Machine-learning estimates, not calculations

With ML-predicted r²SCAN+rVV10, we obtain for AlF3(01-12) (R-3c) grown on SrSi6N8(100) (Imm2) a work of separation of 1.84 J/m^2.

With ML-predicted r²SCAN+rVV10, we obtain for Sr(0001) (P63/mmc) grown on Ru(0001) (P63/mmc) a work of separation of 2.52 J/m^2.

Calculations on Ru(0001) on Li2O(111) (antifluorite structure) with ML-predicted r²SCAN+rVV10 (remark: this method failed a lab check: a work of adhesion's change between two substrates) yield a work of separation of 0.76 J/m^2.

With ML-predicted r²SCAN+rVV10, we obtain for P-6m2 TaN(10-11) on I4/mcm W2B(211) a work of separation of 5.08 J/m^2.